ML estimates for materials that may not exist.

* trigonal Pt<sub>2</sub>MgBaO<sub>6</sub> (P-31m): ML-r²SCAN B<sub>0</sub> 98 GPa
* hexagonal AgBaSb (P6<sub>3</sub>/mmc), Sr substitutional on Ag (Sr<sub>Ag</sub>): ML-r2SCAN+rVV10 with HSE06 band edges (remark: further charges may be stable) (+1/0) defect level above the top of the valence band 0.46 eV
* monoclinic AlAgGa<sub>4</sub>Si<sub>4</sub> (C2), (10-1) facet: ML-r²SCAN electron work function 4.58 eV
* Bi(0001) on NbB(010) (CrB structure): ML-r2SCAN+rVV10 (remark: this method failed a lab check) interfacial cleavage energy 2.10 J/m²
* amorphous Ga68Y16Ge9Zn7 oxide: ML-r2SCAN+rVV10 (remark: a learned potential made the glass) energy of formation -2.25 eV per atom
* Sc5Re3Sn9 (P21/m): ML-r²SCAN average linear thermal expansion coefficient at 300 K 11.6 ×10⁻⁶ K⁻¹
* monoclinic V<sub>3</sub>NbO<sub>8</sub> (Cm), (110) facet: ML-RPBE E<sub>ads</sub>(H) from RPBE 0.03 eV
* CsHg2I5 (P21/m): ML-r2SCAN+rVV10 shear modulus μ 5.3 GPa
* orthorhombic In<sub>2</sub>Al<sub>2</sub>CaSrS<sub>8</sub> (Pbcm): ML-r²SCAN hole effective mass 2.03 m0
* orthorhombic ordered Sr<sub>1.5</sub>Ca<sub>0.5</sub>Si (Ibam), (010) facet, from the bulk band edges: ML-HSE06 IP 2.40 eV
* Zn5Se4S (I-4), N on Se's site: ML-DD-RSH-CAM (remark: further charges may be stable) (0/-1) defect level above the top of the valence band 0.32 eV
* hexagonal Zn<sub>2</sub>Pd<sub>4</sub>LaSr (P-6m2): ML-r²SCAN Drude plasma energy ħΩ_p 4.65 eV